Machine-learning estimates, not calculations

Task: estimate the ML-estimated HSE result for the complex formed by the Mn interstitial and the F interstitial in 4H-SiC.
Answer: association energy (neutral pair from neutral constituents, positive means attraction) 3.19 eV

Q: What does ML-predicted HSE give for the complex formed by O-site Se and Al-site La in α-Al2O3 (R-3c)?
A: The association energy (La_Al^{•} + Se_O^{••} ⇌ (La_Al–Se_O)^{•••}, positive means attraction) is 1.23 eV.

Task: estimate the ML-HSE result for the complex formed by interstitial N and Ga-site Y in wurtzite GaN (P63mc).
Answer: association energy (Y_Ga^{×} + N_i^{•} ⇌ (Y_Ga–N_i)^{•}, positive means attraction) 0.03 eV

Task: estimate the ML-predicted HSE result for the complex formed by Si-site Zn and O-site Br in quartz (SiO2) (P3221).
Answer: association energy (Br_O^{•} + Zn_Si′ ⇌ (Br_O–Zn_Si)^{×}, positive means attraction) 2.75 eV

Task: estimate the surrogate HSE result for the complex formed by the Li interstitial and Zn-site Al in zincite (ZnO).
Answer: association energy (neutral pair from neutral constituents, positive means attraction) -0.59 eV

Q: What does ML-estimated HSE give for Y on Hf's site next to interstitial Mn in HfO2 (Pca21)?
A: The association energy (neutral pair from neutral constituents, positive means attraction) is 3.45 eV.

Q: What does ML-predicted HSE give for the complex formed by the Mn interstitial and the Cu interstitial in A-La2O3?
A: The association energy (Cu_i^{•} + Mn_i′ ⇌ (Cu_i–Mn_i)^{×}, positive means attraction) is 0.76 eV.

Task: estimate the ML-HSE result for the complex formed by Ge-site Y and Ge-site Na in α-quartz GeO2 (P3121).
Answer: association energy (Na_Ge^{×} + Y_Ge^{×} ⇌ (Na_Ge–Y_Ge)^{×}, positive means attraction) 2.58 eV

Task: estimate the ML-estimated HSE result for the complex formed by a substitutional Zn atom and a substitutional Bi atom in diamond-cubic Ge (Fd-3m).
Answer: association energy (Bi_Ge^{•} + Zn_Ge′′ ⇌ (Bi_Ge–Zn_Ge)′, positive means attraction) 0.8 eV

Task: estimate the ML-predicted HSE result for the complex formed by a vacancy on the Ga sublattice and an In antisite on the O site in monoclinic ZnGaInO4 (P2/m) (ordered alloy).
Answer: association energy (EF = Ev + Eg/2, positive means attraction) 6.58 eV

Task: estimate the ML-estimated HSE result for interstitial Be next to interstitial Ni in monoclinic ZrO2 (P21/c).
Answer: association energy (Be_i^{×} + Ni_i′ ⇌ (Be_i–Ni_i)′, positive means attraction) 0.59 eV

Task: estimate the ML-HSE result for the complex formed by Si-site Y and Si-site La in beta-Si3N4 (P63/m).
Answer: association energy (neutral pair from neutral constituents, positive means attraction) 0.81 eV

Q: What does ML-estimated HSE give for the complex formed by the F interstitial and the C interstitial in h-BN?
A: The association energy (C_i^{×} + F_i′ ⇌ (C_i–F_i)′, positive means attraction) is 1.43 eV.

Task: estimate the ML-estimated HSE result for the complex formed by the vanadium interstitial and N-site S in 2H-AlN.
Answer: association energy (p-type limit, EF = Ev, positive means attraction) -1.57 eV

Task: estimate the estimated HSE result for the complex formed by the F interstitial and Cu-site Zn in cuprite (Cu2O).
Answer: association energy (Zn_Cu^{•} + F_i′ ⇌ (Zn_Cu–F_i)^{×}, positive means attraction) 0.8 eV

Task: estimate the ML-HSE result for Ag on W's site next to C on Se's site in 2H-WSe2 (P63/mmc).
Answer: association energy (Ag_W^{×} + C_Se^{×} ⇌ (Ag_W–C_Se)^{×}, positive means attraction) 0.78 eV